Predictions of a model fitted to DFT for possibly hypothetical materials:

ML-r2SCAN+rVV10 run on monolayer PdS2 on NbS2 finished: unrelaxed work of separation = 0.3 J/m²